At the ML-r²SCAN level, Sr$_4$Ca$_2$Ni$_3$P$_6$ (space group I4mm) shows a mean interband ε2 from 800 to 2500 nm of 11.1.

At the ML-r²SCAN level, SnRh$_4$B$_4$ (space group Cmmm) shows a mean interband ε2 from 800 to 2500 nm of 27.6.